## BeSn2S4 (Fd-3m, cubic)
ML-r2SCAN+rVV10 results
bulk modulus: 73 GPa

## (100)-oriented Sb2TeS2 surface (Pnma, orthorhombic)
ML-r2SCAN+D4 results
VBM depth below vacuum: 5.24 eV